ML estimates for possibly hypothetical materials:

| Formula | Symmetry | Theory | Result |
|---|---|---|---|
| Fe3Ni24Si5 | Pm-3m | ML-DFT (r2SCAN) | fraction of incident sunlight absorbed by an opaque specimen 33.8 % |
| Rb2HfCl6 | Fm-3m | ML-r2SCAN+rVV10 shifted to the HSE06 gap | predicted onset energy in excess of the band gap E_g 0.155 eV |
| Ga5P3Se2S | Pmm2 | ML-r2SCAN + spin-orbit coupling | linear spin-splitting coefficient for holes 0.1091 eV Å |
| Li2B2S5 | Cmcm | ML-DFT (r2SCAN) | RI 1.95 |